* CuAg2PS2 in I-4m2, (100) surface: ML-r²SCAN predicted gap at face 0.54 eV
* Mg2AsN3 in Cmc2_1, (010) surface: ML-r²SCAN predicted gap at face 2.44 eV
* Ca2MnSb2 in Pnma, (010) surface: ML-r²SCAN+rVV10 predicted gap at face 0.50 eV
* cobalt indate (CoIn2O4) in I-4, (103) surface: ML-r²SCAN predicted gap at face 0.70 eV
* NaSbTeO6 in Imma, (013) surface: ML-r²SCAN predicted gap at face 0.73 eV
* SrGaO(BO3) in Pccn, (110) surface: ML-r²SCAN predicted gap at face 4.06 eV
* CsAgO in I4/mmm, (001) surface: ML-r²SCAN predicted gap at face 1.59 eV
* AsCs2Te4 in P4/nnc, (100) surface: ML-r²SCAN+rVV10 predicted gap at face 0.61 eV
* P16Se21S3 in P-1, (1-11) surface: ML-r²SCAN+rVV10 predicted gap at face 1.52 eV
* GePtS4 in C2/c, (100) surface: ML-r²SCAN+rVV10 predicted gap at face 1.42 eV
* silver aluminum selenide (AgAlSe2) in I-42d, (110) surface: ML-r²SCAN+rVV10 predicted gap at face 1.76 eV
* Tc5V2O12 in C2, (100) surface: ML-r²SCAN+U predicted gap at face 0.42 eV